Machine-learning estimates, not calculations

Crystal, Functional, Remark, W_sep [J/m²]
Fm-3m Pt(100) on top of F-43m GaAs(110), ML-predicted r²SCAN+rVV10, this method failed a lab check: work of separation, 3.14
Im-3m W(110) on top of Fd-3m ZrMo2(110), ML-predicted r²SCAN+rVV10, -, 5.21
R-3m TlBiTe2(10-14) on top of F-43m YNiSb(100), ML-predicted r²SCAN+rVV10, -, 1.59
Pnnm CuSe2(010) on top of P4/nmm SmSF(001), ML-predicted r²SCAN+rVV10, this method failed a lab check: work of separation, 0.39
KCl(001) covered by Ce(111), ML-predicted r²SCAN+rVV10, this method failed a lab check: a work of adhesion's change between two substrates, 0.48
Hf(0001) on NiGe(210) (MnP structure), ML-predicted r²SCAN+rVV10, "this method has passed no lab check, and failed one on pairs that react", 3.41
P42/mnm CrO2(101) on top of R-3m NiCl2(0001), ML-predicted r²SCAN+rVV10, this method failed a lab check: work of separation, 0.32
I4/mcm Co2B(211) on top of P42/mnm ZnF2(101), ML-predicted r²SCAN+rVV10, this method failed a lab check: work of separation, 1.07